At the ML-r²SCAN+rVV10 level, a KLiNb2O4(01-12) slab in P-3m1 shows an ionisation energy of 2.29 eV.